According to ML-r2SCAN+rVV10, Ca5B3P6 (Im-3m, no. 229) has a shear modulus G of 29.4 GPa. According to ML-r2SCAN+rVV10, amorphous B33Si28Al23Ti16 oxide (remark: a learned potential made the glass) has a mass density (ρ) of 2.46 g/cm³. At the ML-r2SCAN+rVV10 level, a VGe2(001) slab (Cmcm, no. 63) shows a surface formation energy of 1.51 J m-2. According to ML-HSE06 on a learned potential's paths, Cu vacancy hopping in WCuO4 (C2/m, no. 12) (ion charge: 3, path: the easiest) has a migration energy barrier of 1.20 eV. According to ML-G0W0 with spin-orbit coupling, BiTbCl6 (Amm2, no. 38) (remark: 4f levels left out) has an estimated band gap E_g of 4.57 eV. At the ML model of a learned potential level, YSiTaOxNy glass (Y:Si:Ta = 56:34:10, O:N = 85:15) shows a mass density (ρ) of 4.81 g/cm³. According to ML-r2SCAN meta-GGA, the IrGe–InGaP2(110) interface has an interfacial energy of 0.74 J m-2. At the ML-r2SCAN+rVV10 level, LuSbAsAuF10 (P-1, no. 2) shows an estimated band gap E_g of 2.26 eV. At the ML-r2SCAN meta-GGA level, the Al–Y antisite pair in Al2Y (P6/mmm, no. 191) (charge: 0) shows an energy cost of swapping two nearby atoms of 3.88 eV. At the ML-r2SCAN meta-GGA level, ZnMg2Ba3 (P4/mmm, no. 123) shows a K_0 of 18.0 GPa. At the ML-r2SCAN meta-GGA level, Mg2WCo5Si2 (P4/mbm) shows an estimated band gap E_g of 0.00 eV. At the ML-HSE06 hybrid DFT level, a HgS(110) slab (F-43m, no. 216) (from the bulk band edges) shows an ionization potential (IP) of 6.08 eV. At the ML-r2SCAN meta-GGA level, Au4InBiSb2 (I4/mmm) shows a plasma frequency of 8.51 eV. According to ML-r2SCAN+rVV10 with HSE06 band edges, a film of cubic CdS(111)A on tetragonal CuAlSe2(110) has a valence band offset of CdS with respect to CuAlSe2 of -0.90 eV. At the ML-HSEsol level, AlCu2BS4 (I-4, no. 82) shows an electronic dielectric constant of 6.16. According to ML-r2SCAN meta-GGA, Y8Si3Te4O (R-3m, no. 166) has a shear modulus G of 46.1 GPa. According to ML-r2SCAN meta-GGA, a Rh4SrSb2(100) slab (P42/mnm, no. 136) has a surface formation energy of 1.28 J m-2. According to ML-r2SCAN meta-GGA, an Al2Cu9Ca3(010) slab (Immm, no. 71) has a surface formation energy of 1.14 J m-2. At the ML-r2SCAN+rVV10 level, R-3m SrSn2As2(0001) on Pnma PtGe(001) (remark: this method failed a lab check) shows a W_sep of 0.96 J m-2. According to an ML model of the study of adsorption in HSE06 (starting from r2SCAN's structures), a La16Na7N24(001) slab (Pmmm, no. 47) has an adsorption energy E_ads of Cl at the HSE06 level of -1.79 eV. At the ML-r2SCAN meta-GGA level, Pd8Rh (I4/mmm, no. 139) shows a shear modulus G of 64 GPa. According to ML-HSE06 hybrid DFT, AlNiNa2F7 (Imma, no. 74) has an electronic dielectric constant of 1.94. According to ML-r2SCAN+rVV10, the B-terminated CuAl2-structured Mo2B(001)–Al(001) interface (remark: this method failed a lab check) has a W_sep of 3.25 J m-2. According to ML-r2SCAN+rVV10 with HSE06 band edges, a film of hexagonal SrAs(10-10) on chalcopyrite MgGeAs2(001) has a valence band offset of SrAs with respect to MgGeAs2 of 0.05 eV. At the ML-r2SCAN with HSE06's shift level, As40Se37Te23 glass (remark: a learned potential made the glass; this method failed a lab check) shows an estimated Tauc optical gap of 1.09 eV. At the ML-r2SCAN with HSE06 band edges level, a Ga-on-C substitution (GaC) in MgC2O4 (P-3, no. 147) (defect formation energy minimized over growth conditions) (remark: further charges may be stable) shows a defect formation energy E^f for a mid-gap Fermi level of 3.07 eV. According to ML-r2SCAN+rVV10, Sn0.43Zn0.36Ga0.21O1.535 glass (remark: a learned potential made the glass) has an elastic modulus of 117 GPa. According to ML-r2SCAN+rVV10 with HSE06 band edges, a hexagonal NiAs(10-10) contact on orthorhombic Te2SO7(110) (remark: this method failed a lab check) has an E_c − E_F at the interface of 2.13 eV. At the ML-RPBE level, a K2SbAsS4(11-3) slab (Pc, no. 7) shows a H adsorption energy (RPBE) of 0.55 eV. According to ML-r2SCAN meta-GGA, a-SiO2/a-HfO2 (oxide layer: 75% Te + 25% Ce) (remark: a learned potential made the glass; this method failed a lab check; the HfO2 is largely crystalline) has a V_t shift of -0.744 V. At the ML-r2SCAN meta-GGA level, ZrTiOxNy glass (Zr:Ti = 86:14, O:N = 51:49) (remark: a learned potential made the glass) shows a static dielectric constant of 30.4. At the ML-r2SCAN+rVV10 with HSE06 band edges level, a film of corundum-type Mg4Nb2O9(0001) on orthorhombic SrCO3(101) shows a valence band offset of Mg4Nb2O9 with respect to SrCO3 of 0.17 eV.